Q: What does ML-r2SCAN give for the Co2Si/InAlP2(001) interface?
A: The specific interfacial energy is 1.30 J/m2.

Task: estimate the ML-r2SCAN result for La3Sn7 on BeTe(001).
Answer: specific interfacial energy -0.42 J/m2

Task: estimate the ML-r2SCAN result for Ti2Ga on AlN(10-10).
Answer: specific interfacial energy 1.78 J/m2

Q: What does ML-r2SCAN give for the Y5Si3/BP(110) interface?
A: The specific interfacial energy is 0.21 J/m2.

Q: What does ML-r2SCAN give for ZrGe2 on Cd2SeTe(001)?
A: The specific interfacial energy is -0.21 J/m2.

Task: estimate the ML-r2SCAN result for the V3Pt/Si(110) interface.
Answer: specific interfacial energy 0.44 J/m2

Q: What does ML-r2SCAN give for the MoIr/3C-SiC(110) interface?
A: The specific interfacial energy is 2.24 J/m2.

Task: estimate the ML-r2SCAN result for the NbO/InGaAs2(001) interface.
Answer: specific interfacial energy -0.28 J/m2

Q: What does ML-r2SCAN give for the TaV2/ZnO(0001) interface?
A: The specific interfacial energy is -2.15 J/m2.

Task: estimate the ML-r2SCAN result for the HfRh3/6H-SiC(0001) interface.
Answer: specific interfacial energy 0.90 J/m2

Q: What does ML-r2SCAN give for the ScCu2Ga/N-terminated diamond(001) interface?
A: The specific interfacial energy is 1.75 J/m2.

Task: estimate the ML-r2SCAN result for the Ni/GaAs(110) interface.
Answer: specific interfacial energy 0.87 J/m2